These calculated values have been blurred a little, so none is exact

α-Al2O3 [R-3c], C on Al's site next to Y on Al's site
functional: approximate DFT-HSE06
(2+/+) defect level above the top of the valence band: 0.73 eV

ordered Hf0.5Zr0.5O2 [Pc], substitutional nitrogen impurity at the oxygen site (NO), ordered alloy phase
functional: approximate DFT-HSE06
(3+/2+) defect level above the top of the valence band: 1.85 eV